formula & method & remark & Young's modulus [GPa] \\
\hline
amorphous 40.2SiO2·18.3La2O3·29.6ZrO2·11.8CaO & ML-r2SCAN+rVV10 & a learned potential made the glass & 87 \\
amorphous B43Hf35Ni22 oxynitride with 50% N & ML-r2SCAN+rVV10 & a learned potential made the glass & 117 \\
amorphous (HfO2)0.876(Sc2O3)0.124 & ML-r2SCAN+rVV10 & a learned potential made the glass & 148 \\
amorphous Zr21B67F12 (ρ = 1.886 g/cm³) & ML-r2SCAN+rVV10 & a learned potential made the glass & 165 \\
amorphous 48.1In2O3·38.5ZnO·13.3GeO2 & ML-r2SCAN+rVV10 & a learned potential made the glass & 102 \\
amorphous Zn0.55La0.27Hf0.18O0.8N0.343 & ML-r2SCAN+rVV10 & a learned potential made the glass & 93 \\
amorphous 34.1Al2O3·48.5HfO2·17.4Y2O3 & ML-r2SCAN+rVV10 & a learned potential made the glass & 138 \\
amorphous Ge9B41N46O4 (ρ = 2.273 g/cm³) & ML-r2SCAN+rVV10 & a learned potential made the glass & 158 \\
amorphous In36Se64 & ML-r2SCAN+rVV10 & a learned potential made the glass & 32 \\
amorphous Ag6Si14Sb8Te72 & ML-r2SCAN+rVV10 & a learned potential made the glass & 22 \\
amorphous Ag23Te17Se60 & ML-r2SCAN+rVV10 & a learned potential made the glass & 26 \\
amorphous S60Zn26W14 oxide & ML-r2SCAN+rVV10 & a learned potential made the glass & 42 \\
amorphous Co54Fe28B18 & ML-r2SCAN & a learned potential made the glass; the modulus is about 15% above a fully relaxed glass's & 175 \\
amorphous 68SrO·32SiO2 & ML-r2SCAN+rVV10 & a learned potential made the glass & 60 \\
amorphous 58B2O3·42P2O5 & ML-r2SCAN+rVV10 & a learned potential made the glass & 46 \\
amorphous (P2O5)0.694(Nb2O5)0.108(ZrO2)0.198 & ML-r2SCAN+rVV10 & a learned potential made the glass & 60 \\
amorphous Y61Al25Ca14 oxide & ML-r2SCAN+rVV10 & a learned potential made the glass & 108 \\
amorphous Ge32As4Te32Se32 & ML-r2SCAN+rVV10 & a learned potential made the glass & 20 \\
amorphous 43SnO2·40ZnO·17WO3 & ML-r2SCAN+rVV10 & a learned potential made the glass & 97 \\
amorphous Zr43Ta25P32 & ML-r2SCAN & a learned potential made the glass; the modulus is about 15% above a fully relaxed glass's & 151 \\
amorphous Ga32As17Te28Se23 & ML-r2SCAN+rVV10 & a learned potential made the glass & 31 \\
amorphous 46.3Ta2O5·38.9Y2O3·14.8SiO2 & ML-r2SCAN+rVV10 & a learned potential made the glass & 101 \\
amorphous Nb38Hf11Se51 & ML-r2SCAN+rVV10 & a learned potential made the glass & 73 \\
amorphous Ge6Te66S28 & ML-r2SCAN+rVV10 & a learned potential made the glass & 18 \\